The numbers that follow are not calculations or measurements: all are machine-learned estimates of what the specified method would give. Some random noise has been added.

Applied to Ag (001) deposited over 3.6e14 F atoms per square centimetre on MgF2 (100) (remark: this method failed a lab check: a work of adhesion's change between two substrates), ML-r2SCAN+rVV10 gives the relaxed interfacial work of separation as about 0.76 J/m^2.
If ML-r2SCAN+rVV10 is used for a layer of Cu3Au (111) on a substrate of SrO (001) with 2.3e14 F atoms per square centimetre sandwiched between them (remark: this method failed a lab check: a work of adhesion's change between two substrates), the resulting impurity-modified work of separation is 1.1 J/m^2.
As for the Ca (111)/Al-terminated Ti2AlC (0001) junction incorporating 11.4 C atoms per square nanometre (remark: not checked against measurements), the work of adhesion (energy per area to part the interface into relaxed surfaces, leaving the impurity where the energy is lower) with ML-DFT-r2SCAN comes out at 1.1 J/m^2.
Evaluating the work of adhesion (energy per area to part the interface into relaxed surfaces, leaving the impurity where the energy is lower) for the Cr (110)/β-silicon nitride-type Si3N4 (10-10) interface after the addition of B at 5.4 atoms per nm² (remark: this method failed its lab check) with ML-r2SCAN+rVV10 gives 2.5 J/m^2.
Within ML-r2SCAN+rVV10, the relaxed film-substrate work of separation for a layer of In (101) on a substrate of Hf-terminated HfB2 (0001) with an amount of F equivalent to 0.25 ML sandwiched between them (remark: this method has passed no lab check, and failed one on pairs that react) comes to about 2.0 J/m^2.
When Ag (001) on corundum-type Al2O3 (0001) with an amount of B equivalent to 1/3 ML where the two meet (remark: not checked against measurements) is treated with ML-DFT-r2SCAN, the relaxed adhesion energy (work per area to split the interface, minimized over which surface keeps the impurity) is about 1.08 J/m^2.
Next is Rh (111)/α-cristobalite-type SiO2 (111) with 3.8e14 Al atoms per square centimetre between film and substrate (remark: not checked against measurements), where ML-DFT-r2SCAN puts the interfacial work of separation (both surfaces relaxed, impurity retained by the one that binds it more strongly) at 1.8 J/m^2.
As for Cr (110) on CaF2 (111) with P at an areal density of 3.9 nm^-2 where the two meet (remark: not checked against measurements), the separation energy per unit area (after relaxation, impurity kept on the side that minimizes the energy) with ML-DFT-r2SCAN comes out at 0.0 J/m^2.
Modelling the Be (0001)/MoB2 (10-14) interface with an amount of N equivalent to 0.12 ML (remark: not checked against measurements) with ML-DFT-r2SCAN, one finds that the relaxed interfacial work of separation is 2.3 J/m^2.
Density functional theory with ML-DFT-r2SCAN puts the work of separation (relaxed separated slabs minus the joined interface, per unit area, with the impurity on its preferred side) for TiAl (101) on Ti-terminated Ti5Si3 (0001) with 3.1 N atoms per square nanometre trapped beneath the film (remark: not checked against measurements) at 2.6 J/m^2.
In the case of a layer of W (110) on a substrate of V2C (111) with 4.5 atoms/nm² of N sandwiched between them (remark: not checked against measurements), the relaxed work of separation from ML-DFT-r2SCAN is about 3.3 J/m^2.
The ML-DFT-r2SCAN relaxed separation work for a layer of Ru (0001) on a substrate of SrF2 (110) with 8.5 atoms of Al per square nanometre sandwiched between them (remark: not checked against measurements) is about 0.5 J/m^2.
Our ML-r2SCAN+rVV10 estimate of the relaxed work of separation (cost per unit area of detaching the film, with the impurity on the more favourable face) for an interface holding 4.6e14 Zr atoms per square centimetre between Nb (110) and NaCl (110) (remark: this method failed a lab check: a work of adhesion's change between two substrates) is 0.95 J/m^2.
Turning to Au (111) on B-terminated NbB2 (0001) with C at 0.92 monolayer coverage where the two meet (remark: not checked against measurements), the ML-DFT-r2SCAN work of adhesion (energy per area to part the interface into relaxed surfaces, leaving the impurity where the energy is lower) amounts to 0.01 J/m^2.
Applied to B-terminated VB2 (0001) covered first with 10.1 atoms of O per square nanometre and then with In (101) (remark: not checked against measurements), ML-DFT-r2SCAN gives the work of separation (relaxed separated slabs minus the joined interface, per unit area, with the impurity on its preferred side) as 0.7 J/m^2.
